Machine-learning estimates for materials that may not exist (not first-principles results)

When KAl5Ga5SiIr4 in Immm is calculated with ML-r2SCAN, the interband ε2 (0.5 eV) is 41.